Output of a DFT surrogate for real and hypothetical materials (not simulated directly)

[ML-DFT (r2SCAN)] CrScSn6Te8 (Fm-3m, no. 225): bulk modulus = 46.0 GPa
[ML-r2SCAN+rVV10] Ba2Bi7FeO8Sr14 (P-4m2, no. 115): bulk modulus = 48.0 GPa